Machine-learning estimates, not calculations

estimated HSE06 predicts that the complex formed by a C-on-Si antisite and Pd at the C position in 3C-SiC (remark: shallow levels aren't counted) has a (+/0) donor level above the valence band of 1.21 eV.
estimated HSE06 gives Hf on Si's site next to Nb on Si's site in alpha-quartz SiO2 (P3221) (remark: shallow levels aren't counted) a (+/0) donor level above the valence band of 4.46 eV.
ML-predicted HSE06 gives the complex formed by Mo at the La position and an interstitial Ni atom in hexagonal La2O3 (remark: shallow levels aren't counted) a (2+/+) double donor level above the valence band of 2.72 eV.
surrogate HSE06 predicts that the complex formed by Ca at the Ti position and K at the Ti position in rutile TiO2 (remark: shallow levels aren't counted) has a (3-/5-) transition level above the valence band of 1.46 eV.
ML-predicted HSE06 predicts that the complex formed by substitutional B and an interstitial Be atom in Ge (remark: shallow levels aren't counted) has a (+/-) transition level above the valence band of 0.56 eV.
ML-predicted HSE06 predicts that the complex formed by C at the O position and Re at the Zr position in baddeleyite (ZrO2) (remark: shallow levels aren't counted) has a (5+/3+) transition level above the valence band of 2.24 eV.
estimated HSE06 predicts that the complex formed by Mg at the Mo position and W at the Mo position in 2H-MoS2 (P63/mmc) (remark: shallow levels aren't counted) has a (0/-) acceptor level above the valence band of 0.25 eV.
surrogate HSE06 predicts that the complex formed by Cd at the Al position and Zn at the Al position in AlN (remark: shallow levels aren't counted) has a (0/-) acceptor level above the valence band of 0.83 eV.
ML-predicted HSE06 gives the complex formed by Li at the B position and an interstitial Cu atom in h-BN (P63/mmc) (remark: shallow levels aren't counted) a (+/0) donor level above the valence band of 1.65 eV.
ML-HSE06 gives Re on Hf's site next to interstitial Li in monoclinic HfO2 (P21/c) (remark: shallow levels aren't counted) a (-/2-) double acceptor level above the valence band of 5.35 eV.
ML-HSE06 predicts that the complex formed by Al at the In position and a vacancy on the In sublattice in CuAu-type InGaAs2 (ordered arrangement of the alloy atoms) (remark: shallow levels aren't counted) has a (0/-) acceptor level above the valence band of 0.08 eV.
ML-HSE06 predicts that the complex formed by Na at the Y position and Zn at the Y position in cubic Y2O3 (Ia-3) (remark: shallow levels aren't counted) has a (-/2-) double acceptor level above the valence band of 1.65 eV.
ML-HSE06 predicts that the complex formed by C at the O position and Ni at the Ga position in monoclinic Ga2O3 (remark: shallow levels aren't counted) has a (5+/3+) transition level above the valence band of 1.07 eV.
ML-predicted HSE06 gives Ge on Cu's site next to N on O's site in Cu2O (Pn-3m) (remark: shallow levels aren't counted) a (+/0) donor level above the valence band of 0.07 eV.
ML-predicted HSE06 gives Ni on Mg's site next to Ni on Mg's site in MgO (Fm-3m) (remark: shallow levels aren't counted) a (+/0) donor level above the valence band of 1.39 eV.
ML-predicted HSE06 predicts that the complex formed by C at the O position and an interstitial Fe atom in sapphire (Al2O3) (remark: shallow levels aren't counted) has a (2+/+) double donor level above the valence band of 2.96 eV.
estimated HSE06 gives the complex formed by Be at the Zr position and Ta at the Hf position in monoclinic HfZrO4 (Pc) (ordered arrangement of the alloy atoms) (remark: shallow levels aren't counted) a (0/-) acceptor level above the valence band of 1.21 eV.
surrogate HSE06 gives La on Si's site next to O on N's site in beta-Si3N4 (P63/m) (remark: shallow levels aren't counted) a (2-/4-) transition level above the valence band of 5.66 eV.
estimated HSE06 predicts that the complex formed by Ag at the Ca position and Cd at the Ca position in cubic CaF2 (Fm-3m) (remark: shallow levels aren't counted) has a (2+/+) double donor level above the valence band of 0.74 eV.
ML-predicted HSE06 predicts that Ga on As's site next to Hf on Ga's site in zinc-blende GaAs (F-43m) (remark: shallow levels aren't counted) has a (0/-) acceptor level above the valence band of 0.42 eV.
ML-HSE06 predicts that the complex formed by substitutional Ga and substitutional In in diamond (C) (remark: shallow levels aren't counted) has a (0/-) acceptor level above the valence band of 3.78 eV.
ML-HSE06 predicts that B on Sn's site next to La on Sn's site in alpha-SnO (P4/nmm) (remark: shallow levels aren't counted) has a (2+/0) transition level above the valence band of 0.15 eV.
ML-predicted HSE06 gives interstitial K next to interstitial Li in zinc-blende SiGe (F-43m) (an ordered alloy) (remark: shallow levels aren't counted) a (2+/0) transition level above the valence band of 0.94 eV.
ML-estimated HSE06 gives the complex formed by F at the O position and Nb at the Hf position in zircon-type HfSiO4 (remark: shallow levels aren't counted) a (+/0) donor level above the valence band of 4.48 eV.
estimated HSE06 gives the complex formed by S at the O position and a vacancy on the Al sublattice in rhombohedral LaAlO3 (remark: shallow levels aren't counted) a (3+/2+) triple donor level above the valence band of 1.74 eV.
ML-HSE06 gives the complex formed by Mn at the B position and an interstitial C atom in cubic BAs (F-43m) (remark: shallow levels aren't counted) a (2+/0) transition level above the valence band of 0.16 eV.
surrogate HSE06 predicts that the complex formed by substitutional Pd and an interstitial Mn atom in Si (remark: shallow levels aren't counted) has a (+/0) donor level above the valence band of 0.69 eV.
ML-predicted HSE06 predicts that the complex formed by Al at the In position and an O-on-In antisite in monoclinic InGaZnO4 (P2/m) (ordered arrangement of the alloy atoms) (remark: shallow levels aren't counted) has a (+/0) donor level above the valence band of 1.93 eV.
ML-HSE06 predicts that the complex formed by Ca at the Ce position and Zr at the Ce position in ceria (CeO2) (remark: shallow levels aren't counted) has a (0/2-) transition level above the valence band of 1.11 eV.